Estimated by a model fitted to DFT

Q: What does estimated HSE06 give for the first-neighbour pair formed by interstitial Ni and Ga occupying one Si site in 4H-SiC?
A: The association energy for Ga_Si(0) + Ni_i(+1) → Ga_Si–Ni_i(+1) is 1.15 eV.

Task: estimate the estimated HSE06 result for the nearest-neighbour configuration of substitutional Sc on the Al site and Re on the Al sublattice in wurtzite AlN.
Answer: pair binding energy at total charge +1 0.15 eV

Task: estimate the surrogate HSE06 result for a copper atom at an interstitial site next to interstitial copper in monoclinic HfO2.
Answer: binding energy (positive if they attract) (Cu_i(+2) + Cu_i(+2) → Cu_i–Cu_i(+4)) -0.65 eV

Task: estimate the ML-estimated HSE06 result for a vacancy of Si next to interstitial Mn in silicon.
Answer: binding energy with pair and constituents neutral 3.11 eV